{"compound": "Be2YGeSiN5", "space_group": "C222", "method": "ML-r2SCAN meta-GGA", "bulk modulus [GPa]": 198}
{"compound": "BaSr3Cd4O12", "space_group": "P1", "method": "ML-r²SCAN+U and PBEsol+U", "electronic permittivity": 5.07}